Machine-learning estimates, not calculations

surrogate HSE06 predicts that the Se_Si-Cr_i complex in c-Si has a binding energy when E_F lies at the conduction band's bottom of 0.98 eV. estimated HSE06 predicts that a complex of Si replacing a Ce atom and a V_O vacancy in fluorite CeO2 has a binding energy with the Fermi level at mid-gap of 0.67 eV. ML-HSE06 predicts that Cl replacing an O atom paired with In in place of one Zr atom in monoclinic ZrO2 has a binding energy (positive if they attract) (Cl_O(+3) + In_Zr(-1) → Cl_O–In_Zr(+2)) of 1.27 eV. ML-predicted HSE06 gives the Si_O-Y_Al pair in θ-Al2O3 a binding energy (positive if they attract) (Fermi level at mid-gap) of 0.3 eV. ML-HSE06 predicts that one I atom in place of a host N atom as a nearest neighbour of Al on the Si sublattice in β-Si3N4 has a complex binding energy, Al_Si(-1) + I_N(0) → Al_Si–I_N(-1) of 0.41 eV. ML-HSE06 predicts that Ni at an interstitial site and N substituting for O side by side in monoclinic HfO2 has a binding energy (positive if they attract) (Fermi level at mid-gap) of 0.7 eV. ML-predicted HSE06 gives interstitial Na next to interstitial O in α-quartz SiO2 an energy lowering upon pairing, Na_i(+1) + O_i(-2) → Na_i–O_i(-1) of 2.9 eV. ML-estimated HSE06 gives the nearest-neighbour configuration of substitutional As on the N site and Ga on the Al sublattice in wurtzite AlN in P63mc a pair binding energy for a Fermi level at mid-gap of 0.14 eV.